Formula & Symmetry & Method & Static relative permittivity \\
\hline
K2Zr6Ti3V2O24 & P-1 & ML-r2SCAN meta-GGA & 17.0 \\
monoclinic Y2HfO5 & #12 & ML-r²SCAN0 & 14.9 \\
triclinic ordered Zr0.25Ti0.75O2 & #2 & ML-r2SCAN meta-GGA & 36.7 \\
V2OF8 & Fm-3m & ML-r²SCAN+U and HSE06 & 5.58 \\
cubic Cs3(YH3)4F3 & #220 & ML-r2SCAN meta-GGA & 10.8 \\
monoclinic Ag4ZnGe2S7 & #9 & ML-r2SCAN meta-GGA & 10.0 \\
C9H12N2O3S & P-1 & ML-r2SCAN meta-GGA & 4.03 \\
SrWO3F2 & Pm & ML-r2SCAN meta-GGA & 14.0 \\
monoclinic K2LaAg(BO3)2 & #14 & ML-r²SCAN and HSE06 & 9.3 \\
orthorhombic K2NaInP2 & #72 & ML-r²SCAN and r²SCAN+rVV10 & 11.2 \\
Ca2PdZrO6 & Cmc21 & ML-r2SCAN meta-GGA & 18.5 \\
NdBe3Si6HSO15 & R3c & ML-r2SCAN meta-GGA & 6.31 \\
orthorhombic Pr3S4F & #63 & ML-r2SCAN meta-GGA & 17.5 \\
cubic BaMn2Cr2F12 & #224 & ML-r²SCANh & 7.3 \\
trigonal Sr2Bi2Te5 & #164 & ML-r²SCAN and r²SCAN+rVV10 & 31.5 \\
orthorhombic CoGa2TiO6 & #73 & ML-r²SCAN+U, with HSE06's ε∞ & 23.6 \\